Approximate values from a learned model for known or invented materials (not calculations):

- Ta16V5Zn4W15 (space group P-3m1): ML-r2SCAN B/G ratio 2.89
- ZnNiRhO4 (space group Imma): ML-r2SCAN+U B/G ratio 3.01
- SrCa2Ga6As5P3 (space group C2/m): ML-r2SCAN+rVV10 B/G ratio 1.62
- MgCoNi2Ga4 (space group R-3m): ML-r2SCAN B/G ratio 2.33
- C10H11SrO3 (space group P21/m): ML-r2SCAN+rVV10 B/G ratio 2.28
- Be6Ge3S14 (space group P2/m): ML-r2SCAN B/G ratio 1.42
- Zr4CoAu (space group P4/mmm): ML-r2SCAN B/G ratio 2.40
- AgSbP2S6 (space group Fdd2): ML-r2SCAN B/G ratio 2.03